Estimates, from a fitted model

Table. ML-estimated elastic constant C12 [GPa].
PtAg2F6 is 35.9
nickel mononitride is 143
YNi2B2Mg is 90
Al4Cu2GeCl20 is 7.2
TiN0.1442C0.8168 is 120
Rh2InMn is 144
Ca2.99Mg0.01Al0.1Fe1.9Si3O12 is 89
CaSc (Pm-3m) is 28.5
RbNaI2 is 6.9
La0.25CoPd0.75Cr is 106
Zr2Tb2O7 is 106
Ir3YLa2 is 96
Mn5Ga4 is 55
Ni0.02Ne0.98 is 1.53
Zr2.3Cr0.7 is 65
Yb0.2Lu0.8 is 24.1
tetragonal Mn2Na4Rb2O5 (P42/mnm, tetragonal) is 33.1
Sn0.98Ti0.02O2 is 167
Be2C3Br13 is 5.1
GaTmO3 is 121
Rb2SeI6 is 11.6
Te2PbO8 is 60
Tb2Ni0.864Co0.036Ge2.94 is 66
cubic TiW2O8 (P213, cubic) is 73
LiBr0.76F0.24 is 23.3
cubic Mn2.43Fe0.1175Mg0.3525Ca0.12Al1.98Si3O12 (Ia-3d, cubic) is 113
ErLiH4 is 21.7
SiB2F5 is 5.5
F2 is 3.57
aluminum monosulfide is 31.4
Mg0.94Zn0.06H2O2 is 44.1
CaF3Li is 39.9